According to ML-r2SCAN, Ca3Ni4P2 (space group P-62m, No. 189) has a wavelength (dip in reflectance) of 477 nm.
At the ML-r2SCAN level, Ba2Fe3RhSn4 (space group P2/m, No. 10) shows a wavelength (dip in reflectance) of 480 nm.
According to ML-r2SCAN, BaMoPd5Sn (space group Amm2, No. 38) has a wavelength (dip in reflectance) of 568 nm.
At the ML-r2SCAN level, CeCo4Mn (space group F-43m, No. 216) shows a wavelength (dip in reflectance) of 486 nm.
According to ML-r2SCAN, H6IrRh3Sb6 (space group P-62m, No. 189) has a wavelength (dip in reflectance) of 557 nm.
At the ML-r2SCAN+rVV10 level, CaMgP2 (space group I4/mmm) shows a wavelength (dip in reflectance) of 539 nm.
At the ML-r2SCAN level, Pd8Si2Se (space group C2/m) shows a wavelength (dip in reflectance) of 543 nm.
According to ML-r2SCAN, Cu2PrY2 (space group C2/m, No. 12) has a wavelength (dip in reflectance) of 418 nm.
At the ML-r2SCAN level, Hf3Mn4Nb6V13 (space group P63/mmc, No. 194) shows a wavelength (dip in reflectance) of 520 nm.
According to ML-r2SCAN, CaCo4La8 (space group C2/m, No. 12) has a wavelength (dip in reflectance) of 520 nm.
According to ML-r2SCAN, ZrZnIn (space group P63/mmc) has a wavelength (dip in reflectance) of 476 nm.
According to ML-r2SCAN, Mn3Ge2 (space group Immm) has a wavelength (dip in reflectance) of 461 nm.